Machine-learning estimates for real and hypothetical materials

Calculations on trigonal AgInP₄S₆ [P3] with ML-r2SCAN and r2SCAN+rVV10 yield a Δn of 0.551.
Calculations on CsCrZnF6 [P312] with ML-r2SCAN+U and HSE06 yield a Δn of 0.023.
Calculations on triclinic cobalt vanadium oxide CoVO₃ [P1̄] with ML-r2SCAN+U and HSE06 yield a Δn of 0.284.
With ML-HSE06, we obtain for Ga2TeF4 [P4/nmm] a Δn of 0.457.
With ML-HSE06, of the electrons alone, at long wavelengths, we obtain for orthorhombic strontium yttrium bismuth oxide SrYBiO₄ [Pca2₁] a Δn of 0.075.
With ML-HSE06, we obtain for rhombohedral sodium scandium molybdenum oxide Na₉ScMo₆O₂₄ [R3̄] a Δn of 0.009.
With ML-HSE06, we obtain for orthorhombic LiBF₄ [Pnma] a Δn of 0.006.
With ML-HSE06, we obtain for monoclinic Ra₂LaTaBi₃RhO₁₂ [P2₁/c] a Δn of 0.072.